Estimates, from a fitted model

# ML-estimated formation enthalpy [eV/atom]; ML-estimated bulk modulus B [gigapascals]; ML-estimated thermal conductivity [W/m·K]; ML-estimated Debye temperature [K]
Mg2Al2Si4O13 = -3.26 162 6.4 790
N2MnPb = 0.06 103 9.2 290
F2IK = -1.95 18.7 1.29 170
Al3O2 = -2.18 130 8.2 700
ScH3 (scandium trihydride) = -0.52 89 12.3 710
Sn0.7Sc1.3 = -0.76 75 3.39 340
NaZn6As7O24 = -1.64 85 3.16 410
CeBr2.85I0.15 = -2.26 28.3 0.71 170
NbAl0.6Cu1.4 = -0.22 164 15.5 360
Gd0.85Tm0.15CoO2.968 = -2.63 192 4.08 480
BaPbBrF5 = -2.70 40.0 0.66 210
SrH2O2 = -2.01 31.8 8.1 340
Y2Sn17 = -0.27 52 19.2 180
YBr2 (yttrium dibromide) = -1.93 21.6 1.67 180
In3P2 = -0.26 59 4.25 240
Mg6GeO8 = -2.90 151 9.0 780
Nb5Sn3 = -0.27 150 7.4 310
GdIO = -2.96 38.1 2.73 200
TiTe2SO9 = -1.74 40.4 1.47 350
Sc3P6IrO21 = -2.76 65 4.03 480
SrSi3 = -0.29 60 10.3 410
orthorhombic Mo2SiH4O10 (Fddd, #70) = -1.82 33.8 2.01 360
CaP (calcium monophosphide) = -1.23 58 3.99 410
Tl3WO3Cl = -1.36 22.7 1.05 130
Lu3Cr2Ga3O12 = -2.94 186 3.77 500
MgAl4Se7 = -1.19 41.8 1.88 260
AlBrO = -2.54 36.7 5.6 320
Pt2Ni = -0.07 247 74 300
Ba5P3 = -1.12 33.4 0.94 190
NiSb7 = -0.08 57 14.8 210
Dy3Ca6Sb7 = -1.20 48.2 1.52 240
ScI3F6 = -2.13 16.8 1.17 170